ML-DFT-r2SCAN predicts that TiAuIn in F-43m has a polaron-renormalised hole mass of 1.72 m0.

ML-r2SCAN+rVV10 predicts that NbO (100) on ZnSe (110) has a d_min (film–substrate) of 2.60 Å.

ML-DFT-r2SCAN gives BiNd2O in No. 155 a Debye temperature T_D of 223 K.

ML-DFT-r2SCAN predicts that Mg2Au6Al3 in R-3c has a resistivity × MFP, worst axis of 21.5 ×10⁻¹⁶ Ω m².

ML-DFT-r2SCAN predicts that In3Zr12Sc in No. 123 has a cohesive energy E_c of 5.19 eV per atom.

ML-DFT-r2SCAN gives Ag3Pd12Mg in No. 123 a luminous transmittance of a 10 nm thick film of 27.3 %.

ML-r2SCAN+U gives Ni2K2CsF7 in No. 139 a V/N of 15.2 Å³/atom.

ML-r2SCAN + SOC gives Bi3AlTe6 in Cmc21 a r2SCAN+SOC band gap of 0.18 eV.

ML-r2SCAN+rVV10 predicts that Ga5P3Se3 in No. 9 (300 K) has a percent of lattice heat conduction due to interband phonon tunneling of 0.8.

ML-DFT-r2SCAN gives AlCrMn2 in No. 123 a V/N of 14.0 Å³/atom.

ML-r2SCAN + SOC predicts that CsPTeO5 in No. 151 has a valence-band spin-splitting constant of 0.0710 eV Å.

ML-HSE06 + SOC gives the interface of Ga0.875Al0.125As with Al0.25Ga0.75As0.25P0.75 grown on GaAs(001) an estimated E_g(Al0.125Ga0.875As) of 1.44 eV.